Surrogate-model predictions

Within ML-hybrid DFT (HSE06), C on O's site next to interstitial O in monoclinic ZrO2 in P21/c (remark: shallow levels aren't counted) is found to have a (2−/4−) level relative to the valence band maximum of 3.9 eV.

Within ML-predicted hybrid DFT (HSE06), the (In$_\text{Zr}$ + Zr$_\text{i}$) complex in monoclinic ordered Hf$_{0.5}$Zr$_{0.5}$O$_2$ in Pc, No. 7 (alloy in an ordered configuration) (remark: shallow levels aren't counted) is found to have a (3−/4−) level relative to the valence band maximum of 5.57 eV.

The (C$_\text{i}$ + F$_\text{i}$) complex in β-gallium sesquioxide in C2/m, No. 12 was studied in ML-estimated hybrid DFT (HSE06) (remark: shallow levels aren't counted), where its (2+/1+) level relative to the valence band maximum equals 0.49 eV.

Within ML-hybrid DFT (HSE06), Au on Si's site next to interstitial N in 4H-SiC in P63mc (remark: shallow levels aren't counted) is found to have a (1−/2−) level relative to the valence band maximum of 2.23 eV.

Within ML-hybrid DFT (HSE06), Zn on Si's site next to interstitial O in β-Si3N4 in P63/m (remark: shallow levels aren't counted) is found to have a (2−/4−) level relative to the valence band maximum of 3.34 eV.

Within ML-predicted hybrid DFT (HSE06), the (F$_\text{O}$ + N$_\text{O}$) complex in rutile titanium(IV) oxide in P4$_2$/mnm, No. 136 (remark: shallow levels aren't counted) is found to have a (5+/0) level relative to the valence band maximum of 1.53 eV.

The (C$_\text{O}$ + Ta$_\text{Al}$) complex in θ-aluminum(III) oxide in C2/m, No. 12 was studied in surrogate hybrid DFT (HSE06) (remark: shallow levels aren't counted), where its (4+/2+) level relative to the valence band maximum equals 1.26 eV.

Within ML-hybrid DFT (HSE06), the (Al$_\text{Hf}$ + Na$_\text{Hf}$) complex in monoclinic hafnium(IV) oxide in P2$_1$/c, No. 14 (remark: shallow levels aren't counted) is found to have a (2−/4−) level relative to the valence band maximum of 2.23 eV.

Within surrogate hybrid DFT (HSE06), the (Hf$_\text{Y}$ + P$_\text{O}$) complex in bixbyite yttrium sesquioxide (remark: shallow levels aren't counted) is found to have a (6+/4+) level relative to the valence band maximum of 1.58 eV.

Within estimated hybrid DFT (HSE06), C on O's site next to a vacancy of O in wurtzite ZnO in P63mc (remark: shallow levels aren't counted) is found to have a (0/1−) level relative to the valence band maximum of 2.11 eV.

Within estimated hybrid DFT (HSE06), the (In$_\text{Mo}$ + Mg$_\text{Mo}$) complex in 2H-moly disulfide (remark: shallow levels aren't counted) is found to have a (1−/2−) level relative to the valence band maximum of 0.46 eV.

Within ML-estimated hybrid DFT (HSE06), the (Y$_\text{Ga}$ + Va$_\text{Ga}$) complex in gallium monoarsenide (remark: shallow levels aren't counted) is found to have a (2−/3−) level relative to the valence band maximum of 0.72 eV.

Within ML-predicted hybrid DFT (HSE06), Ga on Si's site next to Mg on Si's site in diamond cubic Si in Fd-3m (remark: shallow levels aren't counted) is found to have a (1+/0) level relative to the valence band maximum of 0.09 eV.

The (Cd$_\text{La}$ + F$_\text{i}$) complex in hexagonal lanthanum sesquioxide was studied in ML-estimated hybrid DFT (HSE06) (remark: shallow levels aren't counted), where its (0/1−) level relative to the valence band maximum equals 1.14 eV.

The (Nb$_\text{Al}$ + Zr$_\text{Al}$) complex in aluminium nitride was studied in surrogate hybrid DFT (HSE06) (remark: shallow levels aren't counted), where its (0/1−) level relative to the valence band maximum equals 4.85 eV.

Within ML-hybrid DFT (HSE06), the (Ga$_\text{C}$ + O$_\text{C}$) complex in diamond (carbon) (remark: shallow levels aren't counted) is found to have a (1+/0) level relative to the valence band maximum of 1.22 eV.